# Values estimated by a neural network for known or invented materials

Q: What does ML-DFT (r2SCAN) give for orthorhombic Li3Mo3PSe5S2 (#44)?
A: The static dielectric constant ε0 is 12.3.

Task: estimate the ML-r2SCANh result for tetragonal Tl2BaGeSe4 (#121).
Answer: static dielectric constant ε0 21.3

Task: estimate the ML-r2SCAN and r2SCAN+rVV10 result for orthorhombic Rb6Bi9As9P4 (#60).
Answer: static dielectric constant ε0 14.0

Task: estimate the ML-r2SCAN+U and HSE06 result for PbZnF6 (R-3).
Answer: static dielectric constant ε0 6.9